Estimated by a model fitted to DFT

Q: What does ML-estimated r2SCAN+rVV10 give for FeCo(110) on top of La2O2Se(01-11) (remark: this method failed a lab check: work of separation)?
A: The work of separation is 1.44 J/m².

Q: What does ML-estimated r2SCAN+rVV10 give for Pt2Si(100) on top of V3B2(110)?
A: The work of separation is 4.91 J/m².

Q: What does ML-estimated r2SCAN+rVV10 give for HgIn(01-12) on top of GeSe(100) (remark: this method failed a lab check: work of separation)?
A: The work of separation is 0.62 J/m².

Task: estimate the ML-estimated r2SCAN+rVV10 result for R-3m Ca2Pt3O8(0001) on P-3m1 SnS2(0001).
Answer: work of separation 0.47 J/m²

Task: estimate the ML-estimated r2SCAN+rVV10 result for a Nb(110)/YPO4(100) stack (remark: this method failed a lab check: a work of adhesion's change between two substrates).
Answer: work of separation 1.2 J/m²

Task: estimate the ML-estimated r2SCAN+rVV10 result for Zr3Te(100) on top of Ba2OTe(001) (remark: this method failed a lab check: work of separation).
Answer: work of separation 0.88 J/m²

Q: What does ML-estimated r2SCAN+rVV10 give for PtSi(100) on top of Ba3P4(010) (remark: this method failed a lab check: work of separation)?
A: The work of separation is 1.52 J/m².

Task: estimate the ML-estimated r2SCAN+rVV10 result for BaCu2S2(001) on top of SnSe(100) [Pnma].
Answer: work of separation 0.69 J/m²

Q: What does ML-estimated r2SCAN+rVV10 give for Fddd RuGa2(001) on I4/mmm Sr4As2O(101)?
A: The work of separation is 1.45 J/m².

Q: What does ML-estimated r2SCAN+rVV10 give for Fd-3m Fe3O4(100) on Ibam SiSe2(110) (remark: this method failed a lab check: work of separation)?
A: The work of separation is 0.36 J/m².

Q: What does ML-estimated r2SCAN+rVV10 give for CuSe2(101) on top of NbIr3(100)?
A: The work of separation is 3.38 J/m².

Q: What does ML-estimated r2SCAN+rVV10 give for Bi4Se3(0001) on top of TbZn(111)?
A: The work of separation is 2.78 J/m².

Task: estimate the ML-estimated r2SCAN+rVV10 result for ZrW2(110) on top of Nb3Ge(100).
Answer: work of separation 5.09 J/m²

Q: What does ML-estimated r2SCAN+rVV10 give for Co2Si(100) on top of Nb3Si2(100)?
A: The work of separation is 6.07 J/m².

Task: estimate the ML-estimated r2SCAN+rVV10 result for Pm-3m Ti3AlN(100) on P63/mmc Be(0001).
Answer: work of separation 2.9 J/m²

Task: estimate the ML-estimated r2SCAN+rVV10 result for Ag2F(10-10) on top of SrNb4O6(001).
Answer: work of separation 2.15 J/m²

Task: estimate the ML-estimated r2SCAN+rVV10 result for V3B4(110) on top of Ag2GeS3(110) (remark: this method failed a lab check: work of separation).
Answer: work of separation 2.14 J/m²

Task: estimate the ML-estimated r2SCAN+rVV10 result for MoB2(10-11) on top of BAsO4(100) (remark: this method failed a lab check: work of separation).
Answer: work of separation 2.61 J/m²

Q: What does ML-estimated r2SCAN+rVV10 give for La2SiO5(100) on top of BaSnF6(10-10)?
A: The work of separation is 0.47 J/m².

Task: estimate the ML-estimated r2SCAN+rVV10 result for ScPt(110) on top of Pt(110).
Answer: work of separation 4.33 J/m²

Q: What does ML-estimated r2SCAN+rVV10 give for Ca(110) on top of LaGaO3(100) (remark: this method failed a lab check: work of separation)?
A: The work of separation is 1.78 J/m².

Q: What does ML-estimated r2SCAN+rVV10 give for ZnSe(110) on top of CaTiO3(100)?
A: The work of separation is 1.04 J/m².

Task: estimate the ML-estimated r2SCAN+rVV10 result for Fm-3m Co2MnGe(110) on P63/mmc K3P(0001) (remark: this method failed a lab check: work of separation).
Answer: work of separation 0.79 J/m²

Task: estimate the ML-estimated r2SCAN+rVV10 result for Th(110) on top of Ti3AlC(110).
Answer: work of separation 3.12 J/m²

Q: What does ML-estimated r2SCAN+rVV10 give for TaAs(101) on top of Cs2PtCl6(111) (remark: this method failed a lab check: work of separation)?
A: The work of separation is 0.43 J/m².

Task: estimate the ML-estimated r2SCAN+rVV10 result for BaMoO3(111) on top of YOF(0001) (remark: this method failed a lab check: work of separation).
Answer: work of separation 0.88 J/m²

Q: What does ML-estimated r2SCAN+rVV10 give for TaN(10-10) [P-6m2] on top of HfMo2(110)?
A: The work of separation is 4.08 J/m².

Task: estimate the ML-estimated r2SCAN+rVV10 result for RuO2(110) on top of ZrIr3(100).
Answer: work of separation 3.5 J/m²

Task: estimate the ML-estimated r2SCAN+rVV10 result for TaMoN(001) on top of ScS(100).
Answer: work of separation 1.03 J/m²

Q: What does ML-estimated r2SCAN+rVV10 give for V3B2(100) on top of YZn(110)?
A: The work of separation is 3.43 J/m².

Task: estimate the ML-estimated r2SCAN+rVV10 result for ZrRh3(111) on top of BaCO3(001) (remark: this method failed a lab check: work of separation).
Answer: work of separation 0.69 J/m²

Task: estimate the ML-estimated r2SCAN+rVV10 result for a Ce(111)/CoO-terminated PtCoO2(01−11) stack (remark: this method has passed no lab check, and failed one on pairs that react).
Answer: work of separation 4.05 J/m²